ML-r2SCAN predicts that LiB2S6 in P-31m has a predicted band gap of 0.00 eV.
ML-r²SCAN+rVV10 predicts that the ZrSiTe/1L Bi2Se3 junction has a work of separation without relaxation of 0.26 J/m^2.
ML-r²SCAN+rVV10 gives a-B0.89Hf0.11O1.555 (remark: a learned potential made the glass) a tensile modulus of 41.7 GPa.
ML-r²SCAN+rVV10 gives a-Hf0.58La0.22Al0.2O1.79 (remark: a learned potential made the glass) a mass density (ρ) of 7.67 g cm⁻³.